{"formula": "Th8GeSi7", "sg": "Cm", "xc": "ML-DFT (r2SCAN)", "ω_p [eV]": 2.38}
{"formula": "NbWMo3", "sg": "C2/m", "xc": "ML-DFT (r2SCAN)", "ω_p [eV]": 7.01}